Surrogate-model predictions

Formula & Theory & Remark & Ideal work of separation [J/m²] \\
\hline
rutile RuO$_{2}$(101)/cubic LaCd(100) interface & estimated r2SCAN+rVV10 & - & 4.94 \\
R-3m HgIn(10-14) on P42/mnm MoO2(101) & estimated r2SCAN+rVV10 & - & 1.25 \\
tetragonal TaAs(103)/rhombohedral Al$_{2}$O$_{3}$(11$\bar{2}$3) interface & estimated r2SCAN+rVV10 & this method failed a lab check: work of separation & 1.09 \\
cubic Ca(111)/hexagonal InGaO$_{3}$(10$\bar{1}$2) interface & estimated r2SCAN+rVV10 & this method failed a lab check: work of separation & 3.33 \\
Fm-3m NdSe(100) on Cmcm LaRh(010) & estimated r2SCAN+rVV10 & - & 1.01 \\
body-centered tetragonal In(110)/orthorhombic Sb$_{2}$S$_{3}$(101) interface & estimated r2SCAN+rVV10 & this method failed a lab check: work of separation & 0.5 \\
I41md NbP(001) on P21/c Ba3P14(010) & estimated r2SCAN+rVV10 & this method failed a lab check: work of separation & 2.09 \\
rhombohedral Zr$_{3}$O(0001)/hexagonal AgCoO$_{2}$(0001) interface & estimated r2SCAN+rVV10 & this method failed a lab check: work of separation & 2.94 \\
F-43m SiC(110) on I41/amd TiO2(101) & estimated r2SCAN+rVV10 & - & 1.74 \\
trigonal Sb$_{2}$Te(0001)/cubic YB$_{6}$(111) interface & estimated r2SCAN+rVV10 & - & 0.54 \\
Nb(110) on Ti5Si3(10−10) (Mn5Si3 structure) & estimated r2SCAN+rVV10 & this method has passed no lab check, and failed one on pairs that react & 4.13 \\
hexagonal VP(10$\bar{1}$0)/fcc Pd(100) interface & estimated r2SCAN+rVV10 & - & 3.72 \\
AlB2-type YSi$_{2}$(10$\bar{1}$1)/tetragonal ZnGa$_{2}$S$_{4}$(100) interface & estimated r2SCAN+rVV10 & this method failed a lab check: work of separation & 0.6 \\
cubic TiN(100)/tetragonal BaCu$_{2}$O$_{2}$(001) interface & estimated r2SCAN+rVV10 & this method failed a lab check: work of separation & 1.34 \\
cubic Pd$_{3}$Sn(111)/cubic ZnSe(110) interface & estimated r2SCAN+rVV10 & this method failed a lab check: work of separation & 0.97 \\
orthorhombic FeP$_{2}$(101)/tetragonal PbClF(001) interface & estimated r2SCAN+rVV10 & - & 0.68 \\
P63/mmc Ti(0001) on Pnma SrCaSi(100) & estimated r2SCAN+rVV10 & this method failed a lab check: work of separation & 1.55 \\
cubic ZrRh$_{3}$(100)/tetragonal SnF$_{4}$(001) interface & estimated r2SCAN+rVV10 & this method failed a lab check: work of separation & 1.46 \\
hexagonal BaAgSb(10$\bar{1}$2)/monoclinic MgV$_{2}$O$_{6}$(001) interface & estimated r2SCAN+rVV10 & - & 1.08 \\
P4/mmm CoPt(100) on Cmcm NiB(010) & estimated r2SCAN+rVV10 & - & 3.57 \\
cubic YB$_{6}$(110)/orthorhombic CoB(210) interface & estimated r2SCAN+rVV10 & - & 3.19 \\
hexagonal NiSb(0001)/cubic ZnS(111)B interface & estimated r2SCAN+rVV10 & this method failed a lab check: work of separation & 2.36 \\
Im-3m V(111) on P63/mmc Zr(0001) & estimated r2SCAN+rVV10 & - & 3.98 \\
orthorhombic Nb$_{2}$B$_{3}$(010)/β-W(100) interface & estimated r2SCAN+rVV10 & - & 5.02 \\